Properties predicted by machine learning for possibly hypothetical materials:

When InAcO3 in P2_1/m is calculated with ML-r2SCAN, the r2SCAN gap without the coupling is 2.64 eV. When VLiNa2O4 in P6_3/m is calculated with ML-r2SCAN, the r2SCAN gap without the coupling is 4.50 eV. When MoCaO4 in I4_1/amd is calculated with ML-r2SCAN, the r2SCAN gap without the coupling is 4.19 eV. When Na3Rb2IO6 in C2/m is calculated with ML-r2SCAN, the r2SCAN gap without the coupling is 2.58 eV. When RaPb2Si2O6F2 in R-3m is calculated with ML-r2SCAN, the r2SCAN gap without the coupling is 4.16 eV. When C21H23AsO5S in P1 is calculated with ML-r2SCAN, the r2SCAN gap without the coupling is 3.55 eV. We ran ML-r2SCAN on TmKCs2As2 in Ibam (remark: 4f levels left out) and found that its r2SCAN gap without the coupling is 1.49 eV. When C10H8Br2CdB2 in Pban is calculated with ML-r2SCAN, the r2SCAN gap without the coupling is 3.03 eV. We ran ML-r2SCAN on NaRbFrAs in P-3m1 and found that its r2SCAN gap without the coupling is 0.39 eV. We ran ML-r2SCAN on PaKCs2S4 in I-42d and found that its r2SCAN gap without the coupling is 2.05 eV. When Rb2Al2O7B2 in Cmce is calculated with ML-r2SCAN, the r2SCAN gap without the coupling is 5.10 eV. We ran ML-r2SCAN on Ga2HgSe4 in I-4 and found that its r2SCAN gap without the coupling is 1.43 eV. When CdMg2TeSe2 in Cmc2_1 is calculated with ML-r2SCAN, the r2SCAN gap without the coupling is 2.47 eV. We ran ML-r2SCAN on CaAgPO4 in P-1 and found that its r2SCAN gap without the coupling is 2.68 eV. We ran ML-r2SCAN on Sr2PN3 in Cmce and found that its r2SCAN gap without the coupling is 2.66 eV. When In4CdAs4Se in R3m is calculated with ML-r2SCAN, the r2SCAN gap without the coupling is 0.14 eV. We ran ML-r2SCAN on ordered CdI1.5Br0.5 in Pmm2 and found that its r2SCAN gap without the coupling is 2.38 eV. When PuCs2Te3O12 in R-3m is calculated with ML-r2SCAN, the r2SCAN gap without the coupling is 1.19 eV. We ran ML-r2SCAN on Zn2SiO4 in Imma and found that its r2SCAN gap without the coupling is 2.90 eV. When CsLaZnSe3 in Cmcm is calculated with ML-r2SCAN, the r2SCAN gap without the coupling is 2.68 eV. When Zn2B4Te4Se3S in Pnma is calculated with ML-r2SCAN, the r2SCAN gap without the coupling is 1.68 eV. We ran ML-r2SCAN on Sn3SrSe3S4 in P-1 and found that its r2SCAN gap without the coupling is 1.31 eV. We ran ML-r2SCAN on Cd2Tl6Mg2I7Cl7 in Amm2 and found that its r2SCAN gap without the coupling is 2.80 eV. We ran ML-r2SCAN on AlScMg2O5 in Cmc2_1 and found that its r2SCAN gap without the coupling is 4.84 eV.